SmMg4SnIO6 in P-1; ML-r²SCAN+rVV10 and r²SCAN; polaronic electron mass: 1.3 m0
CaNi2Cu in R-3m, no. 166; ML-r²SCAN; absorption cross section per unit volume of a small sphere in water from 700 to 1350 nm: 5.1 μm²/μm³
BaSrAg2P2 in P-3m1; ML-HSE; electronic contribution to the polarizability: 26 Å³ per formula unit
MgCd2Te3 in I-4m2, no. 119, neutral Va_Te; ML-r²SCAN+rVV10; change in total supercell magnetisation on introducing a vacancy: 0.00 μ_B
orthorhombic potassium calcium trichloride (001) surface, from the bulk band edges; ML-HSE; E_vac − E_CBM: 1.2 eV
Au8CaCu2 in C2/m, no. 12; ML-r²SCAN; root mean square (RMS) electron velocity on the Fermi surface: 9 ×10⁵ m/s
ZnCoGe in P4/nmm, no. 129; ML-r²SCAN; real part of the relative permittivity at 633 nm: 4
CoFe5B3 in Amm2, no. 38; ML-r²SCAN; atomization energy per atom: 5.4 eV/atom
In0.3125Ga0.6875As–GaAs0.125P0.875 heterointerface on In0.8125Al0.1875P(001); ML-HSE06 with spin–orbit coupling; predicted energy gap of In0.3125Ga0.6875As: 0.7 eV
YRhIn2 in Cmcm; ML-r²SCAN; product of electrical resistivity ρ and carrier mean free path λ: 15 ×10⁻¹⁶ Ω m²
CuAlON in P4/nmm, no. 129; ML-r²SCAN; ρ: 4.7 g/cm³
K6Ba4Mo6O25 in R-3c, no. 167; ML-GW (G0W0@r²SCAN); predicted lowest direct bandgap including spin-orbit interaction: 6.6 eV
Cs2TaAg5B2S9 in P-1; ML-r²SCAN; strongest infrared line wavenumber: 683 cm⁻¹
In0.0625Al0.9375As0.5P0.5–In0.0625Al0.9375P heterointerface on GaP(001); ML-HSE06 with spin–orbit coupling; predicted energy gap of In0.0625Al0.9375P: 2.1 eV
K2ZnThO4 in I-4, no. 82; ML-r²SCAN; electron effective mass m_n* (density of states): 0.5 m0
MnIr5Al6 in Cmmm, no. 65; ML-r²SCAN; second-order elastic constant C33: 363 GPa